Estimated by a model fitted to DFT

Y2BiO2(001)/barium telluride (100) stack
functional: ML-estimated r²SCAN+rVV10
remark: this method failed a lab check: work of separation
work per unit area to separate the interface into two free surfaces: 0.8 J/m2

potassium bromide (110)/ruthenium monosilicide (110) stack
functional: ML-estimated r²SCAN+rVV10
work per unit area to separate the interface into two free surfaces: 0.6 J/m2

La(001) on HfSi2(101) (C49 structure)
functional: ML-estimated r²SCAN+rVV10
remark: this method has passed no lab check, and failed one on pairs that react
reversible work per unit area to separate the interface into two free surfaces: 2.5 J/m2

cubic cesium lead bromide (100)/copper(I) bromide (110) stack
functional: ML-estimated r²SCAN+rVV10
work per unit area to separate the interface into two free surfaces: 0.3 J/m2

Zr3Al3C5(0001)/Pd13Te3(111) stack
functional: ML-estimated r²SCAN+rVV10
work per unit area to separate the interface into two free surfaces: 3.6 J/m2

dicobalt silicide (001)/ruthenium aluminide (100) stack
functional: ML-estimated r²SCAN+rVV10
work per unit area to separate the interface into two free surfaces: 5 J/m2

hafnium digermanide (010)/LiGa(111) stack
functional: ML-estimated r²SCAN+rVV10
work per unit area to separate the interface into two free surfaces: 1.5 J/m2

bismuth(01-12)/ZrRh3(111) stack
functional: ML-estimated r²SCAN+rVV10
work per unit area to separate the interface into two free surfaces: 2.7 J/m2